Crystal & Space group & Method & Electron-polaron binding energy E$_b$ [meV] \\
\hline
Zn$_3$Ge$_2$O$_7$ & Cmc2$_1$ & ML-r2SCAN meta-GGA & 91 \\
K$_{12}$NdY$_3$Fe$_3$Te$_9$O$_6$ & P$\bar{1}$ & ML-r2SCAN meta-GGA & 103 \\
WMo$_3$Se$_2$S$_6$ & P$\bar{6}$m2 & ML-r2SCAN+rVV10 and r2SCAN & 0 \\
cesium titanium rhenium nitride (CsTiReN$_4$) & R$\bar{3}$m & ML-r2SCAN meta-GGA & 104 \\
yttrium vanadium oxide (YV$_3$O$_9$) & C2/c & ML-r2SCAN meta-GGA & 290 \\
Ba$_2$CaMgRh$_2$F$_{14}$ & Cc & ML-r2SCAN meta-GGA & 334 \\
thallium bismuth fluoride (Tl$_4$BiF$_7$) & C2/m & ML-r2SCAN+rVV10 and r2SCAN & 132 \\
strontium lutetium oxide (Sr$_3$Lu$_4$O$_9$) & R3 & ML-r2SCAN meta-GGA & 130 \\
potassium lanthanum tungsten oxide (KLaW$_2$O$_8$) & I$\bar{4}$ & ML-r2SCAN meta-GGA & 290 \\
KLuMg$_6$Se$_2$S$_6$ & P$\bar{3}$m1 & ML-r2SCAN meta-GGA & 70 \\
calcium magnesium fluoride (CaMg$_3$F$_8$) & P2$_1$2$_1$2$_1$ & ML-r2SCAN meta-GGA & 245 \\
β-SrGe(PO$_4$)$_2$ & - & ML-r2SCAN meta-GGA & 190 \\
KSrH3 & Cm & ML-r2SCAN meta-GGA & 218 \\
zinc strontium magnesium fluoride (Zn$_3$SrMg$_4$F$_{16}$) & Cm & ML-r2SCAN meta-GGA & 227 \\
strontium lanthanum silver telluride (SrLaAgTe$_3$) & Cmcm & ML-r2SCAN+rVV10 and r2SCAN & 29 \\
CaSi$_3$GeTeO$_{12}$ & P312 & ML-r2SCAN meta-GGA & 185 \\
TlVOCl4 & C2 & ML-r2SCAN+rVV10 and r2SCAN & 124 \\
Na$_4$Zn$_3$Si$_2$Hg$_2$O$_{11}$ & P2$_1$ & ML-r2SCAN meta-GGA & 108 \\
lithium platinum oxide (Li$_2$PtO$_2$) & Immm & ML-r2SCAN meta-GGA & 115 \\
GeH2 & P41212 & ML-r2SCAN meta-GGA & 47 \\
ZrSnTe4 & Cmc21 & ML-r2SCAN+rVV10 and r2SCAN & 5 \\
As2OS2 & P21/c & ML-r2SCAN+rVV10 and r2SCAN & 37 \\
Lu$_2$CBr$_2$ & R$\bar{3}$m & ML-r2SCAN+rVV10 and r2SCAN & 62 \\
thulium zinc sulfide (Tm$_2$ZnS$_4$) & Fd$\bar{3}$m & ML-r2SCAN meta-GGA & 37 \\